Output of a DFT surrogate for known or invented materials (not calculations):

ML-r²SCAN+rVV10 predicts that MgBi2 [I4_122, no. 98] has a shear modulus of 11.0 GPa.
ML-DFT (r2SCAN) gives SrSn3Al4F12 [Im-3m, no. 229] a shear modulus of 30.1 GPa.
ML-DFT (r2SCAN) predicts that Y5LaFe12Os6B12 [I4/mmm, no. 139] has a shear modulus of 87 GPa.
ML-r²SCAN+rVV10 predicts that Zn6SbO2 [C2, no. 5] has a shear modulus of 22.3 GPa.
ML-DFT (r2SCAN) predicts that Ca2GaB [Amm2, no. 38] has a shear modulus of 25.6 GPa.
ML-DFT (r2SCAN) predicts that Pu3Pd4 [R-3, no. 148] has a shear modulus of 23.4 GPa.
ML-r²SCAN+rVV10 gives Cu2AuPtO4 [P-6m2, no. 187] a shear modulus of 35.5 GPa.
ML-DFT (r2SCAN) predicts that CuPd2F6 [Pbcn, no. 60] has a shear modulus of 20.6 GPa.
ML-DFT (r2SCAN) predicts that SrNi5Ge2 [Immm, no. 71] has a shear modulus of 56 GPa.
ML-DFT (r2SCAN) gives Ca4Cu3Ga [Amm2, no. 38] a shear modulus of 16.5 GPa.
ML-r²SCAN+U gives SrMnWO6 [P312, no. 149] a shear modulus of 50 GPa.
ML-DFT (r2SCAN) predicts that BiAgS2 [I-42d, no. 122] has a shear modulus of 7.6 GPa.